| compound | symmetry | system | functional | remark | result |
|---|---|---|---|---|---|
| Cu2ZnTeS4 | I-42m | Sb on the Te site (Sb_Te) | ML-DFT-HSE06 | further charges may be stable | transition level ε(-/0) measured from the VBM 0.46 eV |
| LiBaPuS3 | P-1 | - | ML-DFT-r2SCAN | - | effective mass of holes 4.2 m0 |